RbLuCdTe<sub>3</sub> (space group Cmcm) was studied in ML-r2SCAN+rVV10 (remark: without LO-TO splitting), where its highest-frequency Γ mode without LO–TO splitting equals 168 cm⁻¹.

Sr<sub>2</sub>Mg<sub>3</sub>Be<sub>3</sub>Zn<sub>3</sub>Ge<sub>2</sub>O<sub>13</sub> (space group P-1) was studied in ML-r2SCANh (remark: without LO-TO splitting), where its highest-frequency Γ mode without LO–TO splitting equals 914 cm⁻¹.

Li<sub>5</sub>Si<sub>2</sub>B<sub>12</sub> (space group C2) was studied in ML-r2SCAN (remark: without LO-TO splitting), where its highest-frequency Γ mode without LO–TO splitting equals 1132 cm⁻¹.

Li<sub>3</sub>Zn<sub>2</sub>VO<sub>6</sub> (space group C2/m) was studied in ML-r2SCAN (remark: without LO-TO splitting), where its highest-frequency Γ mode without LO–TO splitting equals 677 cm⁻¹.

K2CrBr5·H2O (space group Pnma) was studied in ML-r2SCAN+U (remark: without LO-TO splitting), where its highest-frequency Γ mode without LO–TO splitting equals 3498 cm⁻¹.

Within ML-HSE06, LiNb<sub>3</sub>O<sub>8</sub> (space group Ia-3) (remark: without LO-TO splitting) is found to have a highest-frequency Γ mode without LO–TO splitting of 928 cm⁻¹.

Within ML-r2SCAN+rVV10, Rb<sub>2</sub>Pb<sub>2</sub>O<sub>3</sub> (space group P1) (remark: without LO-TO splitting) is found to have a highest-frequency Γ mode without LO–TO splitting of 566 cm⁻¹.

Within ML-r2SCAN+U, BiCrF<sub>6</sub> (space group R-3) (remark: without LO-TO splitting) is found to have a highest-frequency Γ mode without LO–TO splitting of 578 cm⁻¹.